Estimates, from a fitted model

Table. ML-estimated band gap [eV].
Rb2SiAu | 1.21
TlInTe1.632I0.408 | 1.20
Ba5La8Zn4O21 | 4.73
TbTe3O4Cl3 | 3.12
Te0.06S0.94O | 2.92
Ba2AlSbS5 | 2.66
K3Ta2GeS11 | 2.24
aluminum gallium fluoride (Al0.85Ga0.15F3) | 10.70
potassium neodymium yttrium chloride (K3Nd0.8Y0.2Cl6) | 6.09
Ba2Sn2Sb2O | 0.48
CuInSe0.48S1.52 | 1.37
copper lanthanum chromium oxide (CuLa0.5Cr0.5O2) | 2.47
tantalum silver selenide (TaAg3Se4) | 2.26
SiAsSe (space group Pnna) | 1.76
copper strontium fluoride (Cu3SrF8) | 3.99
SnSbO3 | 2.89
K7Er3Cd3Se11 | 2.43
AlZnInSe2S2 | 2.92
HgCd3Se0.32S3.68 | 1.68
Cl2S | 3.06
strontium barium copper oxide (Sr0.9Ba0.1Cu2O2) | 3.25
MoSe1.76Te0.24 | 1.44
Te2FeS2Se2 | 0.97
B2K4La2O14Ti3 | 3.83
lithium lanthanum europium telluride (Li2La6Eu3Te13) | 1.23
Na2.5Y0.8Nb0.2Cl6 | 4.21
Pr4AsClO8 | 4.39
RbRuF7 | 2.15
Mg2SeS0.96Te0.04 | 4.23
Y0.01Gd0.99OBr | 5.48
NaS6P2Bi | 2.00
SrLi2SnPb3Se7 | 1.21